Estimated by a model fitted to DFT

compound  symmetry  system  functional  result
silicon  -  1NN complex of Al occupying one Si site with the K_i defect  surrogate HSE06  binding energy (positive if they attract) (Al_Si(-1) + K_i(+1) → Al_Si–K_i(0)) 0.58 eV
m-HfO2  -  Li on Hf's site next to interstitial Hf  ML-estimated HSE06  neutral-state association energy 12.28 eV
wurtzite AlN  P63mc  substitutional Li on the Al sublattice beside Cl replacing a N atom  ML-estimated HSE06  binding energy, neutral complex from neutral partners 9.88 eV
corundum (Al2O3)  -  nearest-neighbor pair of calcium at an aluminum site and a Be_Al substitution  ML-HSE06  binding energy, neutral complex from neutral partners 1.14 eV
4H-SiC  P63mc  Cl on C's site next to Ni on Si's site  ML-predicted HSE06  binding energy (positive if they attract) (Fermi level at the valence band's top) 1.27 eV
alpha-quartz GeO2  P3121  single Y atom replacing Ge immediately neighbouring one Zn atom in place of a host Ge atom  surrogate HSE06  binding energy (positive if they attract) (Fermi level at the conduction band's bottom) -1.3 eV
HfZrO4  Pc  1NN complex of Se substituting for O with substitutional Ta on the Hf site, an ordered alloy  estimated HSE06  binding energy of the +5 complex -0.32 eV
InGaZnO4  P2/m  O vacancy beside a Re atom occupying a Ga site, an ordered alloy  ML-HSE06  binding energy with pair and constituents neutral 0.58 eV